Neural-network predictions for known or invented materials.

compound, space group, method, result
YHf2Ir3, P4/mmm, ML-r2SCAN, plasma frequency 4.8 eV
Sc4Co7Ge6, Im-3m, ML-r2SCAN, plasma energy in r2SCAN 1.8 eV
SrCa4Pd5, P4/mmm, ML-r2SCAN, plasma frequency 4.0 eV
LaPd5Ga2, Immm, ML-r2SCAN, plasma frequency 4.1 eV
Cu5KSe6, Fmm2, ML-r2SCAN, plasma frequency 2.7 eV
DyIr3B2, P6/mmm, ML-r2SCAN, plasma frequency 4.4 eV
SrAgSn4, P2_1/m, ML-r2SCAN, plasma frequency 4.5 eV
In4Cu3BAu4, I4/mmm, ML-r2SCAN, plasma frequency 6.2 eV